Estimated by a model fitted to DFT

monoclinic ZrO2, complex of cadmium replacing a zirconium atom and magnesium substituting for zirconium
functional: ML-predicted HSE06
remark: shallow levels aren't counted
energy of the 0/-1 transition above the valence band top: 1.09 eV

sphalerite ZnTe, N_Te substitution paired with a Ti_Zn substitution
functional: ML-HSE06
remark: shallow levels aren't counted
transition level for 0/-1 relative to the VBM: 1.11 eV

α-Al2O3 (R-3c), complex of hafnium replacing an aluminum atom and a Re_Al substitution
functional: surrogate HSE06
remark: shallow levels aren't counted
position of the -2/-3 level above the VBM: 7.79 eV

crystalline InGaZnO4, with Ga and Zn ordered in rows, B_In-Y_In complex
functional: estimated HSE06
remark: shallow levels aren't counted
E(+2/+1) − E_VBM: 0.03 eV

β-Si3N4, P atom occupying a N site beside C replacing a N atom
functional: estimated HSE06
remark: shallow levels aren't counted
-1/-3 level, VBM-referenced: 5.71 eV

monoclinic HfO2, Y in place of one Hf atom paired with a Na atom at an interstitial site
functional: ML-HSE06
remark: shallow levels aren't counted
energy of the 0/-1 transition above the valence band top: 5.65 eV

zinc-blende GaP, substitutional C on the Ga sublattice paired with a V_P vacancy
functional: estimated HSE06
remark: shallow levels aren't counted
ε(+2/+1) above the valence band maximum: 0.92 eV

cubic Sc2O3 (Ia-3), nearest-neighbour configuration of the Te-on-O substitution and one Zr atom in place of a host Sc atom
functional: ML-estimated HSE06
remark: shallow levels aren't counted
transition level above valence band (+1/-1): 4.89 eV